# Estimates from a network trained on simulations for real and hypothetical materials (not first-principles results)

formula & symmetry & functional & remark & estimated band gap [eV] \\
\hline
Sr$_6$Gd$_3$O & #42 & ML-G0W0 with spin-orbit coupling & - & 0.8 \\
ordered Ba$_{0.5}$Ca$_{0.5}$CrO$_4$ & #164 & ML-HSE & - & 4.2 \\
Sc$_2$TeO$_6$ (scandium tellurate) & #19 & ML-HSE & - & 5.2 \\
TbTlGa$_3$I$_4$Br$_3$ & #1 & ML-HSE & 4f levels left out & 3.1 \\
SrAsO$_3$ & #1 & ML-PBE0 & - & 5.8 \\
LaBO$_3$ (lanthanum borate) & #62 & ML-HSEsol & - & 6.6 \\
SrYAsTe & #160 & ML-HSE & - & 1.0 \\
Np$_2$H$_2$I$_3$Cl & #156 & ML-HSE & - & 2.9 \\
CaMgSi & P21/m & ML-HSE & - & 0.3 \\
Mn$_3$CrO$_6$ & #148 & ML-HSE & - & 1.8 \\
Sn2Nb2O7 & C2/c & ML-HSE & - & 2.6 \\
Ag2Zn3SiAs4 & Pbca & ML-HSE & - & 0.5 \\
(ClF$_6$)(ScF$_4$) & #85 & ML-HSE & - & 4.0 \\
Sr3V12O29(BO3) & P1 & ML-HSE & - & 2.1 \\
La$_2$Zr$_2$O$_5$Te$_2$ & #139 & ML-HSE & - & 1.8 \\
Y$_4$Tl$_9$In$_3$O$_{24}$ & #88 & ML-GW (G0W0 from r²SCAN) & - & 1.8 \\